{"formula": "Hf3ZrMg4N8", "sg": "P3m1", "xc": "ML-r2SCANh", "high-frequency dielectric constant": 6.67}